# Properties predicted by machine learning for real and hypothetical materials (not first-principles results)

Sc2Ga2Sn3Te6O6 (P1) was studied in ML-r2SCAN, where its DOS-weighted average phonon frequency ω<sub>av</sub> equals 218 1/cm.
SrC<sub>2</sub>S<sub>2</sub>O<sub>6</sub>F<sub>6</sub> (#15) was studied in ML-r2SCAN+rVV10, where its DOS-weighted average phonon frequency ω<sub>av</sub> equals 514 1/cm.
Na<sub>2</sub>Ba<sub>3</sub>Cu<sub>2</sub>Sb<sub>2</sub>Se<sub>10</sub> (#12) was studied in ML-r2SCAN+rVV10, where its DOS-weighted average phonon frequency ω<sub>av</sub> equals 117 1/cm.
TeAsCl<sub>7</sub> (#144) was studied in ML-r2SCAN+rVV10, where its DOS-weighted average phonon frequency ω<sub>av</sub> equals 159 1/cm.
Na<sub>3</sub>Pr<sub>2</sub>YO<sub>6</sub> (#15) was studied in ML-r2SCAN, where its DOS-weighted average phonon frequency ω<sub>av</sub> equals 259 1/cm.
Within ML-r2SCAN+rVV10, ordered SrSe<sub>0.5</sub>S<sub>0.5</sub> (#166) is found to have a DOS-weighted average phonon frequency ω<sub>av</sub> of 140 1/cm.
Within ML-r2SCAN, SrZnGe<sub>2</sub>O<sub>6</sub> (#15) is found to have a DOS-weighted average phonon frequency ω<sub>av</sub> of 365 1/cm.
In<sub>4</sub>Si<sub>3</sub> (#62) was studied in ML-r2SCAN, where its DOS-weighted average phonon frequency ω<sub>av</sub> equals 165 1/cm.